A fitted model's guesses for known or invented materials (not calculations).

According to ML-HSE06, I_{Te} in molybdenum ditelluride (MoTe2) [P-6m2, no. 187] (remark: further charges may be stable) has a transition level above valence band (+1/0) of 1.02 eV.
According to ML-r²SCAN+rVV10, Pd(111) on ThO2(111) (fluorite structure) (remark: this method failed a lab check) has a work of separation of 1.33 J/m².